Surrogate-model predictions

tungsten disilicide (001) [I4/mmm] grown on copper(II) sulfide (0001) [P6_3/mmc] by ML-predicted r2SCAN+rVV10 → work of separation 2.19 J/m²
tantalum nitride (10-10) [P-62m] grown on CuRhO2(01-12) [R-3m] by ML-predicted r2SCAN+rVV10 (remark: this method failed a lab check: work of separation) → work of separation 3.28 J/m²
LaCu2(0001) [P6/mmm] grown on ceria(111) [Fm-3m] by ML-predicted r2SCAN+rVV10 (remark: this method failed a lab check: work of separation) → work of separation 2.02 J/m²
PdHg(111) [P4/mmm] grown on SrSi6N8(100) [Imm2] by ML-predicted r2SCAN+rVV10 (remark: this method failed a lab check: work of separation) → work of separation 1.59 J/m²
niobium nitride (10-10) [P-6m2] grown on bismuth indate (100) [Pna2_1] by ML-predicted r2SCAN+rVV10 (remark: this method failed a lab check: work of separation) → work of separation 1.28 J/m²
zirconium monosilicide (001) [Cmcm] grown on pentaniobium trisilicide (101) [I4/mcm] by ML-predicted r2SCAN+rVV10 → work of separation 4.21 J/m²
aluminum(111) [Fm-3m] grown on silica(101) [I-42d] by ML-predicted r2SCAN+rVV10 (remark: this method failed a lab check: work of separation) → work of separation 1.91 J/m²
NdCd(110) [Pm-3m] grown on hafnium carbide (100) [Fm-3m] by ML-predicted r2SCAN+rVV10 → work of separation 2 J/m²